Properties predicted by machine learning for possibly hypothetical materials (not simulated directly)

Compound & Theory & Remark & W_sep [J m-2] \\
\hline
P63/mmc AuSn (10-11) on a P2/c GdTaO4 (11-1) substrate & ML-r2SCAN+rVV10 & this method failed a lab check & 0.61 \\
Pm-3m BaZrO3 (100) on a Fm-3m SnF3 (100) substrate & ML-r2SCAN+rVV10 & this method failed a lab check & 1.22 \\